Al₉Ir₂Mn₂Ni₉Ti₂ (space group P1, no. 1); ML-r²SCAN; average interband ε₂ between 800 and 2500 nm: 39.3
V-Fe-Pd-Pt compound VFe₅Pd₉Pt₆ (space group I4/mmm, no. 139); ML-r²SCAN; average interband ε₂ between 800 and 2500 nm: 57.2
Co-Cu-In compound Co₄CuIn (space group C2/m, no. 12); ML-r²SCAN; average interband ε₂ between 800 and 2500 nm: 34.8
Ge₄IrW (space group F-43m, no. 216); ML-r²SCAN; average interband ε₂ between 800 and 2500 nm: 23.8
Mg-Cu-In compound Mg₂CuIn (space group I-4m2, no. 119); ML-r²SCAN; average interband ε₂ between 800 and 2500 nm: 47.0
Zr2ScTi6Al3Sn4 (space group I-4); ML-r²SCAN; average interband ε₂ between 800 and 2500 nm: 33.5
Hf-Ni-Rh compound Hf₂NiRh (space group P2₁/m, no. 11); ML-r²SCAN; average interband ε₂ between 800 and 2500 nm: 39.4
Ti2MnBa2 (space group P4/mbm); ML-r²SCAN; average interband ε₂ between 800 and 2500 nm: 29.8
La₆In₅Ge (lanthanum indium germanide) (space group Cmmm, no. 65); ML-r²SCAN; average interband ε₂ between 800 and 2500 nm: 41.6
AuPW₂ (space group P4/mmm, no. 123); ML-r²SCAN; average interband ε₂ between 800 and 2500 nm: 36.0
PdPt2Cu (space group R-3m); ML-r²SCAN; average interband ε₂ between 800 and 2500 nm: 49.4
Ru-Cu-Zr compound RuCuZr (space group Pmn2₁, no. 31); ML-r²SCAN; average interband ε₂ between 800 and 2500 nm: 36.5
Mo₃Ni₁₅RuSi₂ (space group P4/mmm, no. 123); ML-r²SCAN; average interband ε₂ between 800 and 2500 nm: 57.2
Ta₄CoN (tantalum cobalt nitride) (space group P4/mcc, no. 124); ML-r²SCAN; average interband ε₂ between 800 and 2500 nm: 42.5
Ba-Hf-Zn-In compound Ba₁₆Hf₃Zn₄In₃ (space group P4/nmm, no. 129); ML-r²SCAN; average interband ε₂ between 800 and 2500 nm: 30.2
FeCoP₂ (iron cobalt phosphide) (space group P2₁/m, no. 11); ML-r²SCAN; average interband ε₂ between 800 and 2500 nm: 14.6
Mn₃ZnN (manganese zinc nitride) (space group Pm-3m, no. 221); ML-r²SCAN; average interband ε₂ between 800 and 2500 nm: 24.6
HfZr6Al6V3W8 (space group C2/m); ML-r²SCAN; average interband ε₂ between 800 and 2500 nm: 44.4
Mg-Ti-Zn-In compound Mg₇Ti₇Zn₄In₃ (space group Pm, no. 6); ML-r²SCAN; average interband ε₂ between 800 and 2500 nm: 44.1
CaYAs (calcium yttrium arsenide) (space group I4/mmm, no. 139); ML-r2SCAN+rVV10; average interband ε₂ between 800 and 2500 nm: 9.2
Sm-Hf-Rh compound SmHfRh₂ (space group P4/mmm, no. 123); ML-r²SCAN; average interband ε₂ between 800 and 2500 nm: 28.5
Y2MgAg6 (space group C2/m); ML-r²SCAN; average interband ε₂ between 800 and 2500 nm: 34.0
MgMo6S8 (space group R-3); ML-r²SCAN; average interband ε₂ between 800 and 2500 nm: 6.9
Mg-Ir-Sn compound Mg₅Ir₄Sn (space group C2/m, no. 12); ML-r²SCAN; average interband ε₂ between 800 and 2500 nm: 36.2